Machine-learning estimates, not calculations

{"formula": "α-Al2O3", "case": "1NN complex of substitutional Be on the Al site with Zr occupying one Al site", "xc": "surrogate HSE06", "Fermi-level-dependent binding energy at the valence band's top [eV]": -0.31}
{"formula": "alpha-quartz SiO2", "case": "complex of substitutional P on the Si site and the Ca-on-Si substitution at nearest-neighbour separation", "xc": "ML-HSE06", "binding energy (positive if they attract) (Ca_Si(-2) + P_Si(-1) → Ca_Si–P_Si(-3)) [eV]": -0.26}
{"formula": "monoclinic HfO2", "sg": "P21/c", "case": "Ca on Hf's site next to interstitial vanadium (V, which isn't a vacancy)", "xc": "estimated HSE06", "remark": "shallow levels aren't counted", "(3+/+) transition level above the valence band [eV]": 0.42}
{"formula": "zinc-blende ZnSe", "case": "Fe interstitial adjacent to N at a site normally held by Se", "xc": "surrogate HSE06", "charge-conserving binding energy for N_Se(-1) + Fe_i(0) → N_Se–Fe_i(-1) [eV]": 0.32}
{"formula": "crystalline InGaZnO4, with Ga and Zn ordered in rows", "case": "one Al atom in place of a host Zn atom with Sn occupying one Zn site as its nearest neighbour", "xc": "ML-predicted HSE06", "remark": "shallow levels aren't counted", "ε(+2/+1) above the valence band maximum [eV]": 2.78}
{"formula": "Si", "sg": "Fd-3m", "case": "diffusing C interstitials [-2], diamond-cubic", "xc": "ML-estimated r2SCAN", "rate-limiting migration barrier [eV]": 0.66}
{"formula": "SnO2", "case": "Hf(i) [+2], rutile", "xc": "surrogate r2SCAN", "migration energy [eV]": 1.82}
{"formula": "WS2", "sg": "P63/mmc", "case": "vanadium migration by the interstitial mechanism, bulk 2H, charge +3", "xc": "ML-estimated HSE06 hybrid DFT", "migration barrier [eV]": 1.42}
{"formula": "bixbyite In2O3", "sg": "Ia-3", "case": "Ca_In-H_i pair", "xc": "ML-HSE06", "association energy for Ca_In(-1) + H_i(+1) → Ca_In–H_i(0) [eV]": 0.74}
{"formula": "2H-MoS2", "sg": "P63/mmc", "case": "Sb in place of one Mo atom paired with a Co atom at an interstitial site", "xc": "ML-estimated HSE06", "complex binding energy for total charge 0 [eV]": 0.48}
{"formula": "zinc-blende CdTe", "sg": "F-43m", "case": "interstitial N atom with substitutional Ga on the Te site as its nearest neighbour", "xc": "ML-HSE06", "remark": "shallow levels aren't counted", "0/-1 charge-state transition energy above the VBM [eV]": 0.99}
{"formula": "wurtzite GaN", "case": "nearest-neighbor pair of a Mn atom at an interstitial site and a Ga vacancy", "xc": "estimated HSE06", "pair binding energy at total charge 0 [eV]": 5.18}
{"formula": "ZnTe", "sg": "F-43m", "case": "Ca substituting for Zn next to an extra, interstitial F atom", "xc": "surrogate HSE06", "binding energy of the complex formed via Ca_Zn(0) + F_i(-1) → Ca_Zn–F_i(-1) [eV]": 0.32}
{"formula": "β-Ga2O3", "sg": "C2/m", "case": "first-neighbour pair formed by the Ni_i defect and F at an interstitial site", "xc": "ML-estimated HSE06", "remark": "shallow levels aren't counted", "ε(+2/+1) − E_V [eV]": 0.46}
{"formula": "cubic GaAs", "case": "Ni_Ga-H_i pair", "xc": "ML-estimated HSE06", "binding energy for E_F pinned at the conduction band's bottom [eV]": 0.08}
{"formula": "beta-Si3N4", "sg": "P63/m", "case": "B on Si's site next to Y on Si's site", "xc": "ML-HSE06", "remark": "shallow levels aren't counted", "transition level above valence band (0/-1) [eV]": 1.12}
{"formula": "hexagonal La2O3", "sg": "P-3m1", "case": "B_La-H_i pair", "xc": "ML-predicted HSE06", "remark": "shallow levels aren't counted", "E(+1/-1) − E_VBM [eV]": 3.36}
{"formula": "HfSiO4", "sg": "I41/amd", "case": "nearest-neighbour configuration of N at a site normally held by O and substitutional Mo on the Si site", "xc": "ML-HSE06", "binding energy for E_F pinned at the conduction band's bottom [eV]": -0.88}
{"formula": "zinc-blende GaP", "case": "one Ca atom in place of a host Ga atom in the first coordination shell of an interstitial F atom", "xc": "ML-HSE06", "remark": "shallow levels aren't counted", "ε(0/-2) above the valence band maximum [eV]": 0.78}
{"formula": "monoclinic ZrO2", "case": "nearest-neighbor pair of a Cr_i interstitial and a Mo atom occupying a Zr site", "xc": "ML-predicted HSE06", "energy lowering upon pairing, Mo_Zr(-1) + Cr_i(0) → Mo_Zr–Cr_i(-1) [eV]": 0.79}
{"formula": "wurtzite ZnO", "case": "nearest-neighbour configuration of substitutional Li on the Zn site and the Nb_Zn substitutional defect", "xc": "ML-HSE06", "complex binding energy for total charge 0 [eV]": 0.6}
{"formula": "rutile GeO2", "case": "Fe_Ge-Ga_Ge pair", "xc": "ML-estimated HSE06", "binding energy (positive if they attract) (Fermi level at mid-gap) [eV]": -0.41}
{"formula": "zinc-blende SiGe", "sg": "F-43m", "case": "vacant Ge site next to interstitial Li, an ordered alloy", "xc": "surrogate HSE06", "remark": "shallow levels aren't counted", "thermodynamic charge transition level (0/-1) from the valence band [eV]": 0.35}
{"formula": "diamond", "case": "I on the C site paired with a C vacancy in the +1 charge state", "xc": "surrogate HSE06", "migration barrier [eV]": 10.59}